Estimates from a network trained on simulations for possibly hypothetical materials (not first-principles results).

Crystal & Space group & Case & Theory & Remark & Result \\
\hline
Re$_{3}$Fe$_{2}$Si$_{3}$(11-20) surface & P6$_{3}$/mcm & - & ML-r2SCAN meta-GGA & - & surface energy σ 2.43 J/m2 \\
Tl$_{2}$U$_{3}$O$_{8}$(BrO$_{3}$)$_{4}$ & P-1 & - & ML-r2SCAN meta-GGA & - & shear modulus μ 9.7 GPa \\
LaGaTeO6 & P-31c & neutral O vacancy, O-rich & ML-r2SCAN meta-GGA & - & formation energy 3.25 eV \\
monolayer PtS2 on Ni(110) & - & - & ML-r2SCAN+rVV10 with HSE06 band edges & this method failed a lab check & Schottky barrier to the conduction band 1.27 eV \\
Ca$_{2}$Pt$_{2}$Au(110) surface & C2/c & - & ML-RPBE & - & hydrogen adsorption energy calculated with the RPBE functional -0.39 eV \\
Rh3PbO & Cmcm & - & ML-r2SCAN meta-GGA & - & bare plasma frequency ω$_{pl}$ 3.03 eV \\
Sr$_{4}$IrO$_{6}$ & R-3c & - & ML-r2SCAN meta-GGA & - & shear modulus μ 52 GPa \\
TlLuF$_{4}$ & I4$_{1}$/amd & - & ML-HSE06, on the structure from r2SCAN & - & high-frequency dielectric constant (HSE06) 2.73 \\
CaAl$_{2}$Te$_{4}$(0001) surface & R3m & - & ML-r2SCAN+rVV10 & - & ionization potential (IP) 4.73 eV \\
La$_{3}$Y$_{3}$Ga$_{2}$Te$_{12}$ & Cmc2$_{1}$ & temperature: 300 & ML-r2SCAN meta-GGA & - & Tr(κ$_{L}$)/3 of the isotopically pure material at 300 K (BTE, r2SCAN functional) 1.13 W/mK \\
Ti$_{2}$NiGa$_{3}$(101) surface & Pmm2 & - & ML-r2SCAN meta-GGA & - & surface energy σ 1.63 J/m2 \\
RbCrP2S7 & C2 & - & ML-r2SCAN meta-GGA & - & r2SCAN high-frequency relative permittivity 4.73 \\